At the ML-r²SCAN level, CaH2 (Pnnm) shows a vibrational free energy at 1000 K of -78 meV/atom.
At the ML-r²SCAN level, KHSeO4 (P21/c) shows a vibrational free energy at 1000 K of -204 meV/atom.
According to ML-r²SCAN, Sr7CaMn3Zn21O32 (R3) has a vibrational free energy at 1000 K of -274 meV/atom.
At the ML-r2SCAN+rVV10 level, C9H8N2 (Pc) shows a vibrational free energy at 1000 K of 44 meV/atom.
At the ML-r²SCAN level, rhombohedral Ba6ScAl(BO3)6 (R-3, #148) shows a vibrational free energy at 1000 K of -182 meV/atom.
According to ML-r2SCAN+rVV10, trigonal TiSnMo3Se3S6 (P-3m1, #164) has a vibrational free energy at 1000 K of -313 meV/atom.
At the ML-r2SCAN+U level, orthorhombic NaFeF3 (Pnma, #62) shows a vibrational free energy at 1000 K of -313 meV/atom.
At the ML-r²SCAN level, monoclinic CdY2F8 (C2/m, #12) shows a vibrational free energy at 1000 K of -289 meV/atom.
According to ML-r²SCAN, rhombohedral SiB3N4 (R-3m, #166) has a vibrational free energy at 1000 K of -19 meV/atom.
According to ML-r²SCAN, hexagonal Zr6FeAs2 (P-62m, #189) has a vibrational free energy at 1000 K of -394 meV/atom.
According to ML-r²SCAN, Y4Sc3InP8O32 (P21/m) has a vibrational free energy at 1000 K of -156 meV/atom.
According to ML-r²SCAN, Zr2AlSi (R3m) has a vibrational free energy at 1000 K of -320 meV/atom.
According to ML-r2SCAN+rVV10, monoclinic Y2GeTe4 (C2/m, #12) has a vibrational free energy at 1000 K of -519 meV/atom.
At the ML-r2SCAN+U level, rhombohedral CoMoF6 (R-3, #148) shows a vibrational free energy at 1000 K of -277 meV/atom.
According to ML-r²SCAN, orthorhombic Li2CO3 (Cmc21, #36) has a vibrational free energy at 1000 K of -111 meV/atom.
According to ML-r2SCAN+U, rhombohedral NiPbF6 (R-3, #148) has a vibrational free energy at 1000 K of -301 meV/atom.